Output of a DFT surrogate for known or invented materials (not simulated directly)

| compound | space group | case | theory | remark | result |
|---|---|---|---|---|---|
| P63/mmc Cr2AlC(0001) on F-43m GaAs(110) | - | - | ML-r2SCAN+rVV10 | this method failed a lab check | work of separation 3.04 J/m² |
| La2SbGe2 | C2/c | - | ML-r2SCAN | - | estimated band gap 0.00 eV |
| Fd-3m PrMg2 (100)/Pnma YF3 (010) interface | - | - | ML-r2SCAN+rVV10 with HSE06 band edges | this method failed a lab check; 4f levels left out | electron barrier 2.39 eV |
| Li2CdSiSe4(1 0 0) | Pmn2_1 | from the bulk band edges | ML-r2SCAN+rVV10 | - | ionization potential 6.06 eV |
| Sr3NiScO6 | C2/c | - | ML-r2SCAN+U | - | mean electron effective mass 5.0 electron masses |
| Ni24Sr11VO36 | P1 | - | ML-r2SCAN | - | estimated band gap 0.57 eV |
| Ta3Pd4Sn4 | Immm | - | ML-r2SCAN | - | formation energy -0.19 eV per atom |
| Cu2CdGeSe2S2 | Fmm2 | H in an interstitial position, under the most favorable growth conditions for the defect | ML-r2SCAN with HSE06 band edges | further charges may be stable | formation energy with Fermi level in mid gap 1.52 eV |
| Pd(111) on NbB(010) (CrB structure) | - | - | ML-r2SCAN+rVV10 | this method failed a lab check | work of separation 4.88 J/m² |
| LuSc7Bi7(1 0 0) | P2_1/m | - | ML-r2SCAN+rVV10 | - | surface energy 0.75 J/m² |
| Y3Ru(1 0 0) | Pm-3m | - | ML-RPBE | - | adsorption energy of H by RPBE -0.80 eV |
| CaMn2CoPd(0 1 0) | Pmn2_1 | - | ML-r2SCAN | - | work function 3.15 eV |
| Fm-3m LaSe(100) on F-43m BAs(110) | - | - | ML-r2SCAN+rVV10 with HSE06 band edges | this method failed a lab check | electron barrier 1.43 eV |
| monolayer ZrSe2 on Cd(0001) | - | - | ML-r2SCAN+rVV10 with HSE06 band edges | this method failed a lab check | electron barrier 0.21 eV |
| MgGaZrAs3 | P222_1 | - | ML-r2SCAN+rVV10 | - | shear modulus 37.3 GPa |
| Pb2HfO4(0 0 1) | P2_1/c | - | ML-r2SCAN | - | ionization potential 4.94 eV |